the TaN (100)/monolayer MoSe2 contact was studied in ML-r²SCAN+rVV10 with HSE06 band edges (remark: this method failed a lab check), where its n-type barrier height equals 0.5 eV. A dilute Se impurity in indium (Fm-3m) was studied in ML-r2SCAN, where its impurity solution energy relative to its pure element equals 0.0 eV. The (001) surface of Ni2FeV3(PO4)6 (P1) was studied in ML-r²SCAN+U, where its IP equals 6.2 eV. Within ML-r2SCAN, AuAlO3 (R-3c) is found to have a mean linear CTE at 300 K of 6 ppm/°C.